Rb4In2S5 (P-1) by an ML model of an optimally tuned hybrid with spin-orbit coupling => predicted band gap 4.2 eV
Hf2Cu on AlN(000-1) by ML-r2SCAN meta-GGA => interfacial energy γ 1.6 J/m2
La0.8Al0.2O1.29N0.14/molybdenum ditelluride monolayer by ML-r2SCAN with hybrid band edges (remark: a learned potential made the glass; this method failed a lab check) => conduction band step from MoTe2 to La0.8Al0.2O1.29N0.14 2.8 eV
monoclinic K6Si2O7 (P21/c), Ba_{K}, at the chemical potential limit most favorable to the defect by ML-r2SCAN with HSE06 band edges (remark: further charges may be stable) => formation energy with the Fermi level at midgap -0.5 eV
ScAuSn(110) (F-43m)/aluminum antimonide (110) (F-43m) stack by ML-r2SCAN+rVV10 (remark: this method failed a lab check) => ideal work of separation (W_sep) 2.0 J/m2
tetragonal ZnLu2Te4 (I-4) by ML-HSEsol => static k value 13
a-Ta0.66Si0.34O1.966N0.243 by ML-r2SCAN meta-GGA (remark: a learned potential made the glass) => predicted energy gap including band tails 3.1 eV
platinum(001)–B-ended molybdenum diboride (0001) interface by ML-r2SCAN+rVV10 (remark: this method failed a lab check) => separation work 4.3 J/m2
tetragonal La2NbO4 (P4/n) by ML-r2SCAN meta-GGA => ΔE_f -3.3 eV atom⁻¹
orthorhombic Cu2CdBr4 (Pma2) by ML-r2SCAN+rVV10 => B_0 27 GPa
orthorhombic La2PdN (Cmcm), (001) facet by ML-r2SCAN meta-GGA => WF 2.5 eV
monoclinic PZT 75/25 (Pb4Zr3TiO12) (Cm) by ML-r2SCAN meta-GGA => effective mass of electrons 1.0 m_0
orthorhombic Ca7GeN6 (Pbcn) by ML-DD-RSH-CAM with spin-orbit coupling => predicted band gap 3.3 eV
monoclinic Cr2Co2RuRh (Cc) by ML-r2SCAN meta-GGA => ΔE_f 0.1 eV atom⁻¹
orthorhombic CsKC2SN2 (Pnma) by ML-r2SCAN and r2SCAN+rVV10 => static k value 5.5
orthorhombic ScZrPt (Fmmm) by ML-r2SCAN meta-GGA => predicted band gap 0.0 eV
monoclinic Y3HfCo (C2/m) by ML-r2SCAN meta-GGA => ΔE_f 0.0 eV atom⁻¹
NbPtIn (F-43m), C on Nb's site by ML-r2SCAN with HSE06 band edges (remark: further charges may be stable) => acceptor ionization energy (−1/0) 0.5 eV
BaVP2 (Cmcm), (131) surface by ML-DFT (PBEsol) => WF 3.4 eV
film of calcium sulfate (010) (Cmcm) on calcium peroxide (001) (I4/mmm) by ML-r2SCAN+rVV10 with HSE06 band edges => valence band step from CaO2 to CaSO4 -1.8 eV
CaZnTeS (P3m1), (10-13) surface by ML-r2SCAN+rVV10 => specific surface energy 0.5 J/m2
hexagonal FeTeAs2S3 (P-62c), (11-24) facet, from the bulk band edges by ML-HSE06 hybrid DFT => IP 5.6 eV
KEuO2 (P63/mmc) by ML-r2SCAN meta-GGA => hole effective mass 3 m_0
tetragonal BaY2Fe2 (P4/mbm) by ML-r2SCAN meta-GGA => predicted band gap 0.0 eV